Output of a DFT surrogate for materials that may not exist (not calculations)

[ML-DFT-r2SCAN] a-CaYTe (atomic ratio Ca:Y:Te = 63:18:19) (remark: a learned potential made the glass): formation energy per atom = -0.42 eV/atom
[ML-r²SCAN+rVV10] amorphous Si83Al9B8 oxynitride with 23% N (remark: a learned potential made the glass): formation energy per atom = -2.43 eV/atom
[ML-r²SCAN+rVV10] a-AsPSe (atomic ratio As:P:Se = 17:5:78) (remark: a learned potential made the glass): formation energy per atom = 0.04 eV/atom
[ML-r²SCAN+rVV10] amorphous Ni11W78Se11 (remark: a learned potential made the glass): formation energy per atom = 0.29 eV/atom
[ML-r²SCAN+rVV10] a-Ti23.5W9.3Zr2.8O32.2N32.2 (remark: a learned potential made the glass): formation energy per atom = -2.12 eV/atom
[ML-DFT-r2SCAN] TaB metallic glass (atomic ratio Ta:B = 73:27) (remark: a learned potential made the glass): formation energy per atom = -0.15 eV/atom
[ML-DFT-r2SCAN] Zr–Ta–Ge metallic glass (79 at.% Zr, 17 at.% Ta and 4 at.% Ge) (remark: a learned potential made the glass): formation energy per atom = 0.08 eV/atom
[ML-r²SCAN+rVV10] a-GeAsTe (atomic ratio Ge:As:Te = 29:35:36) (remark: a learned potential made the glass): formation energy per atom = 0.08 eV/atom
[ML-r²SCAN+rVV10] a-SiN0.149 (2.610 g/cc) (remark: a learned potential made the glass): formation energy per atom = 0.03 eV/atom
[ML-r²SCAN+rVV10] a-Hf13.9Nb12.3Y6.1O67.7 (remark: a learned potential made the glass): formation energy per atom = -3.42 eV/atom
[ML-DFT-r2SCAN] CoZrBP metallic glass (atomic ratio Co:Zr:B:P = 80:7:8:5) (remark: a learned potential made the glass): formation energy per atom = -0.03 eV/atom
[ML-r²SCAN+rVV10] a-La23Zr14.1O62.8 (remark: a learned potential made the glass): formation energy per atom = -3.72 eV/atom
[ML-r²SCAN+rVV10] amorphous Sb13As13Se74 (remark: a learned potential made the glass): formation energy per atom = -0.02 eV/atom
[ML-r²SCAN+rVV10] a-C:H (77 at.% C and 23 at.% H, 2.343 g/cc) (remark: a learned potential made the glass): formation energy per atom = 0.38 eV/atom
[ML-r²SCAN+rVV10] a-Si21.2Mg7.3P6.2O65.3 (remark: a learned potential made the glass): formation energy per atom = -2.86 eV/atom
[ML-r²SCAN+rVV10] a-Y23.1Sr7.8Nb5.9La2.4O60.8 (remark: a learned potential made the glass): formation energy per atom = -3.57 eV/atom
[ML-r²SCAN+rVV10] amorphous Lu57Ba34B9 oxide (remark: a learned potential made the glass): formation energy per atom = -3.40 eV/atom
[ML-r²SCAN+rVV10] Si–K–Ge–O glass (25.8 at.% Si, 8.2 at.% K, 3.4 at.% Ge and 62.5 at.% O) (remark: a learned potential made the glass): formation energy per atom = -2.77 eV/atom
[ML-r²SCAN+rVV10] a-GeSiSeS (atomic ratio Ge:Si:Se:S = 29:7:11:53) (remark: a learned potential made the glass): formation energy per atom = -0.33 eV/atom
[ML-r²SCAN+rVV10] a-Ba25.7Al19.4O54.9 (remark: a learned potential made the glass): formation energy per atom = -3.16 eV/atom
[ML-r²SCAN+rVV10] a-Si24.1Na6K3.8P3.8O62.4 (remark: a learned potential made the glass): formation energy per atom = -2.80 eV/atom
[ML-r²SCAN+rVV10] a-TaTe (atomic ratio Ta:Te = 17:83) (remark: a learned potential made the glass): formation energy per atom = -0.10 eV/atom
[ML-r²SCAN+rVV10] a-GaAlTeSe (atomic ratio Ga:Al:Te:Se = 34:21:16:29) (remark: a learned potential made the glass): formation energy per atom = -0.53 eV/atom
[ML-r²SCAN+rVV10] amorphous Zn62Mg38 oxynitride with 21% N (remark: a learned potential made the glass): formation energy per atom = -1.66 eV/atom